Estimates, from a fitted model

Columns: ML-estimated ε_∞; ML-estimated melting point [kelvin]; ML-estimated heat conductivity [W/(m K)]
Na$_{3}$Se$_{5}$ | 6.0, 630, 1.0
Ca0.97Sr0.03F2 | 2.06, 1600, 7.2
FeRuF$_{6}$ | 3.09, 900, 3.0
Al$_{0.16}$Ga$_{0.84}$N | 4.90, 2200, 28
TaMn$_{7}$O$_{12}$ | 6.3, 1700, 3.5
NaI$_{0.8}$O$_{3}$Cl$_{0.2}$ (P6$_{3}$, no. 173) | 2.92, 700, 1.0
LuNdO$_{3}$ | 4.20, 2500, 2.4
MnCl | 4.51, 930, 2.7
Cd$_{2}$CuCl$_{2}$O$_{2}$ | 4.40, 1100, 2.9
Al$_{0.85}$In$_{0.15}$N | 4.44, 2300, 15
Tb$_{1.92}$In$_{0.08}$O$_{3}$ | 3.72, 2500, 4.6
B$_{2}$Te$_{3}$ | 8.6, 880, 6.7
Pb3CoNb2O9 | 6.0, 1500, 1.3
MnOS$_{6}$Sm$_{4}$ | 6.6, 1700, 1.3
As$_{5}$Te$_{6}$Ga | 35.4, 710, 1.0
CoBi$_{0.22}$Sb$_{1.78}$Te$_{4}$ (R$\bar{3}$m, no. 166) | 33.1, 870, 1.0
Na$_{2}$Fe(SO$_{4}$)$_{2}$ | 2.55, 970, 2.5
Y$_{2}$Se$_{0.3}$S$_{2.7}$O$_{12}$ | 2.53, 1100, 2.5
NaHoCl$_{4}$O$_{16}$ | 2.51, 500, 1.4
Mn$_{3}$O$_{6}$Os | 6.9, 1500, 3.2
BaY$_{1.5}$Ho$_{0.5}$CuO$_{5}$ | 4.41, 2100, 2.1
SmBiS3 | 10.4, 1400, 0.69
Sb$_{2}$CS$_{2}$ | 8.3, 660, 2.0
NaBeF$_{3}$ | 1.73, 790, 3.3